formula & symmetry & theory & resistivity at 300 K [μΩ cm] \\
\hline
NiTlPd & P-62m & ML-r²SCAN & 20.2 \\